| formula | symmetry | theory | electron mass (along c) [m_e] |
|---|---|---|---|
| CsNaPuN4 | P21 | ML-DFT (r2SCAN) | 6.8 |
| trigonal Cu$_2$BaSe$_2$ | P$\bar{3}$m1, #164 | ML-r2SCAN+rVV10 | 0.29 |
| BeAlNF8 | C2/c | ML-DFT (r2SCAN) | 18.7 |
| monoclinic Ac$_8$SeS$_7$F$_8$ | Cm, #8 | ML-r2SCAN+rVV10 | 0.78 |